NaNb0.5Ta0.5O3/Ba0.5Sr0.5Hf0.25Ti0.75O3 interface, strained to BaTiO3 (001) by an ML model of a dielectric-dependent hybrid with spin–orbit coupling (remark: this method failed a lab check) -> barrier height for holes going from NaTa0.5Nb0.5O3 to Ba0.5Sr0.5Hf0.25Ti0.75O3 -0.06 eV
YNiPt in Pnma, (101)-oriented surface by ML-r2SCAN meta-GGA -> work function 3.07 eV